ML-DFT (r2SCAN) gives Y2Cu3Zn [R-3m, No. 166] a B0 of 91 GPa.